Estimates from a network trained on simulations for real and hypothetical materials.

## Zn₄Fe₂O₇ [C2/m, monoclinic], missing oxygen atom
ML-DFT-HSE06 results
remark: further charges may be stable
transition level above valence band (0/-1): 2.97 eV

## Na₃DyN₂ [P3̄m1, trigonal], calcium dopant on a dysprosium site
ML-DFT-HSE06 results
remark: further charges may be stable; 4f levels left out
transition level above valence band (0/-1): 0.39 eV

## Cd3TeS2 [Cc], Te on Cd's site
ML-DFT-HSE06 results
remark: further charges may be stable
transition level above valence band (0/-1): 1.55 eV

## Sr₄As₂O [I4/mmm, tetragonal], lithium dopant on a strontium site
ML-r²SCAN+rVV10 with HSE06 band edges results
remark: further charges may be stable
transition level above valence band (0/-1): 0.12 eV

## SrCa₅O₆ [C2/m, monoclinic], native oxygen interstitial
ML-DFT-HSE06 results
remark: further charges may be stable
transition level above valence band (0/-1): 3.12 eV

## Al6GaAu2N9 [Cc], N on Al's site
ML-DFT-HSE06 results
remark: further charges may be stable
transition level above valence band (0/-1): 1.69 eV

## Ge₃SeS₅ [P31m, trigonal], arsenic dopant on a sulfur site
ML-r²SCAN+rVV10 with HSE06 band edges results
remark: further charges may be stable
transition level above valence band (0/-1): 0.96 eV

## PdOF2 [Pca21], F on O's site
ML-r²SCAN+rVV10 with HSE06 band edges results
remark: further charges may be stable
transition level above valence band (0/-1): 1.86 eV

## BiSb₃O₉ [P2₁/m, monoclinic], tin dopant on an antimony site
ML-r²SCAN with HSE06 band edges results
remark: further charges may be stable
transition level above valence band (0/-1): 0.82 eV

## Ba₃Bi₄O₉ [P1̄, triclinic], potassium dopant on a barium site
ML-r²SCAN with HSE06 band edges results
remark: further charges may be stable
transition level above valence band (0/-1): 0.70 eV

## Cu6Zn3As4S12 [R3], N on S's site
ML-r²SCAN with HSE06 band edges results
remark: further charges may be stable
transition level above valence band (0/-1): 0.05 eV

## beryllium monoxide (BeO) [P6₃mc, hexagonal], missing beryllium atom
ML-PBE0 results
remark: further charges may be stable
transition level above valence band (0/-1): 2.18 eV

## Sr₃WN₄ [Pmn2₁, orthorhombic], carbon dopant on a nitrogen site
ML-r²SCAN with HSE06 band edges results
remark: further charges may be stable
transition level above valence band (0/-1): 1.53 eV

## scandium(III) nitride (ScN) [P6₃mc, hexagonal], scandium on the nitrogen site
ML-DFT-HSE06 results
remark: further charges may be stable
transition level above valence band (0/-1): 2.83 eV

## Cu₂WO₄ [P1̄, triclinic], zinc dopant on a copper site
ML-r²SCAN with HSE06 band edges results
remark: further charges may be stable
transition level above valence band (0/-1): 2.16 eV

## Na₃BN₂ [P2₁/c, monoclinic], vanadium dopant on a nitrogen site
ML-DFT-HSE06 results
remark: further charges may be stable
transition level above valence band (0/-1): 2.69 eV

## Be₁₂SiGeO₁₆ [Cmc2₁, orthorhombic], aluminum dopant on a silicon site
ML-r²SCAN with HSE06 band edges results
remark: further charges may be stable
transition level above valence band (0/-1): 1.69 eV

## M-europium tantalate, native tantalum interstitial
ML-DFT-HSE06 results
remark: further charges may be stable
transition level above valence band (0/-1): 3.73 eV

## Be₂Te₇Cl₆ [Pnnm, orthorhombic], selenium dopant on a chlorine site
ML-DFT-HSE06 results
remark: further charges may be stable
transition level above valence band (0/-1): 0.55 eV

## Mg₄PbO₅ [C2/m, monoclinic], carbon dopant on an oxygen site
ML-DFT-HSE06 results
remark: further charges may be stable
transition level above valence band (0/-1): 1.02 eV

## ordered Ba₀.₅Ca₂.₅Bi₂ [P3̄m1, trigonal], native bismuth interstitial
ML-DFT-HSE06 results
remark: further charges may be stable
transition level above valence band (0/-1): 0.37 eV

## tin sesquiselenide (Sn₂Se₃) [R3̄, rhombohedral], missing selenium atom
ML-DFT-HSE06 results
remark: further charges may be stable
transition level above valence band (0/-1): 0.55 eV

## cubic magnesium dioxide, hydrogen interstitial
ML-r²SCAN with HSE06 band edges results
remark: further charges may be stable
transition level above valence band (0/-1): 2.32 eV

## GaAlO₃ [Cmcm, orthorhombic], missing oxygen atom
ML-r²SCAN with HSE06 band edges results
remark: further charges may be stable
transition level above valence band (0/-1): 5.29 eV